Estimates for ideal, clean interfaces

| Compound | Functional | Remark | Work of separation [J/m²] |
|---|---|---|---|
| NiSb₂(010)/ferroelectric orthorhombic ZrO₂(100) interface | ML-r²SCAN+rVV10 | this method failed a lab check: work of separation | 0.42 |